Estimated by a model fitted to DFT

Q: What does ML-estimated HSE06 give for the Ga_Al-P_Al pair in α-Al2O3?
A: The stabilization energy of the pair in Ga_Al(-2) + P_Al(-4) → Ga_Al–P_Al(-6) is -0.64 eV.

Task: estimate the surrogate HSE06 result for P on the Ga sublattice immediately neighbouring one Ga atom in an interstitial position in wurtzite GaN in P63mc.
Answer: complex binding energy for total charge -1 2.42 eV

Task: estimate the estimated HSE06 result for the Be-on-In substitution in the first coordination shell of Si substituting for In in bixbyite In2O3.
Answer: binding energy, neutral complex from neutral partners 2.1 eV

Q: What does ML-predicted HSE06 give for the nearest-neighbour configuration of an extra Si atom between lattice sites and an interstitial Mn atom in diamond cubic Si in Fd-3m?
A: The pair binding energy (Mn_i(0) + Si_i(0) → Mn_i–Si_i(0)) is 2.36 eV.

Task: estimate the ML-HSE06 result for the 1NN complex of a single Sn atom replacing In with an interstitial N atom in zinc-blende InP.
Answer: binding energy (positive if they attract) (Fermi level at mid-gap) 0.42 eV